Estimated by a model fitted to DFT

When hexagonal NbAu₂ (10-10) covered by L12 VIr₃ (111) is calculated with ML-predicted r2SCAN+rVV10, the work of separation is 5.31 J/m².
We ran ML-predicted r2SCAN+rVV10 on tetragonal Dy₂O₂Te (102) covered by rhombohedral Ni₃C (11-23) (remark: this method failed a lab check: work of separation) and found that its work of separation is 1.64 J/m².
We ran ML-predicted r2SCAN+rVV10 on orthorhombic BaBr₂ (100) covered by cubic BaS (100) and found that its work of separation is 0.29 J/m².
We ran ML-predicted r2SCAN+rVV10 on monoclinic MgGeO₃ (110) covered by tetragonal Y₂BiO₂ (103) (remark: this method failed a lab check: work of separation) and found that its work of separation is 1.32 J/m².
We ran ML-predicted r2SCAN+rVV10 on cuprite Cu₂O (110) covered by hexagonal LaGa₂ (10-11) (remark: this method failed a lab check: work of separation) and found that its work of separation is 2.45 J/m².
When Ga (010) in contact with SrO-terminated cubic perovskite-structured SrTiO₃ (001) is calculated with ML-predicted r2SCAN+rVV10 (remark: this method failed a lab check: a work of adhesion's change between two substrates), the work of separation is 0.67 J/m².
We ran ML-predicted r2SCAN+rVV10 on cubic NbC (100) covered by rhombohedral Sb (0001) and found that its work of separation is 0.69 J/m².
When cubic TiW (100) [bcc (100)] covered by tetragonal ZrSiS (001) is calculated with ML-predicted r2SCAN+rVV10, the work of separation is 2.27 J/m².
When monoclinic ZrTe₃ (10-1) covered by C15 NdPt₂ (110) is calculated with ML-predicted r2SCAN+rVV10, the work of separation is 1.81 J/m².
When fcc Th (100) covered by orthorhombic Ta₅B₆ (010) is calculated with ML-predicted r2SCAN+rVV10, the work of separation is 3.83 J/m².
We ran ML-predicted r2SCAN+rVV10 on cubic SiGe (110) covered by α-V₃S (110) (remark: this method failed a lab check: work of separation) and found that its work of separation is 2.45 J/m².
When cubic Si (111) covered by orthorhombic MoP₂ (111) is calculated with ML-predicted r2SCAN+rVV10 (remark: this method failed a lab check: work of separation), the work of separation is 2.28 J/m².